Machine-learning estimates, not calculations

| Crystal | Symmetry | Case | Functional | Remark | Result |
|---|---|---|---|---|---|
| h-BN | P63/mmc | B on N's site next to interstitial Li | surrogate HSE06 | - | binding energy for neutral defects (positive = bound) 3.52 eV |
| ZrO2 | P42/nmc | Fe migration by the interstitial mechanism, tetragonal, charge +4 | ML-estimated r²SCAN | - | migration barrier 2.18 eV |
| MgO | Fm-3m | C on Mg's site next to C on O's site | surrogate HSE06 | shallow levels aren't counted | (6+/4+) thermodynamic transition level below the conduction band edge 5.79 eV |
| polar orthorhombic hafnium oxide | Pca2_1 | complex formed by substitutional silver on the hafnium site and substitutional tungsten on the hafnium site | ML-HSE06 | shallow levels aren't counted | (3-/4-) thermodynamic transition level above the valence band edge 5.24 eV |
| alpha-quartz germanium dioxide | P3_121 | complex formed by substitutional magnesium on the germanium site and hydrogen at an interstitial site | ML-HSE06 | shallow levels aren't counted | (+/0) thermodynamic transition level above the valence band edge 1.85 eV |
| zinc-blende boron arsenide | F-43m | silicon hopping between interstitial positions, -1 charge state | surrogate r²SCAN | - | migration barrier 1.25 eV |
| corundum (alumina) | - | complex formed by substitutional potassium on the aluminum site and hydrogen at an interstitial site | ML-estimated HSE06 | shallow levels aren't counted | (2+/+) thermodynamic transition level above the valence band edge 0.37 eV |
| wurtzite GaN | P63mc | Cd on Ga's site next to Zn on Ga's site | surrogate HSE06 | shallow levels aren't counted | (+/0) thermodynamic transition level above the valence band edge 0.08 eV |
| alpha-beryllium oxide | - | complex formed by substitutional carbon on the beryllium site and substitutional carbon on the oxygen site | surrogate HSE06 | shallow levels aren't counted | (0/2-) thermodynamic transition level below the conduction band edge 2.8 eV |
| HfZrO4 | Pc | As on O's site next to W on Hf's site, an ordered alloy | ML-estimated HSE06 | shallow levels aren't counted | (5+/3+) thermodynamic transition level below the conduction band edge 3.83 eV |
| wurtzite zinc oxide | P6_3mc | complex formed by fluorine at an interstitial site and a zinc interstitial | ML-estimated HSE06 | - | binding energy for neutral defects (positive = bound) 3.38 eV |
| anatase titanium dioxide | - | complex formed by substitutional bromine on the oxygen site and substitutional magnesium on the titanium site | surrogate HSE06 | shallow levels aren't counted | (3+/+) thermodynamic transition level above the valence band edge 1.01 eV |